Task: estimate the ML-r2SCAN+rVV10 result for Ho2CrRu2S4O8 (Cm).
Answer: average volume per atom 13.5 Å3/atom